Neural-network predictions for known or invented materials:

intermetallic Co2ZnGa (Fm-3m, #225) | ML-r2SCAN meta-GGA | interband ε_2 at 0.5 eV: 30.7
Ag2BeGeS4 (I-42m, #121) | ML-r²SCAN and r²SCAN+rVV10 | optical birefringence: 0.094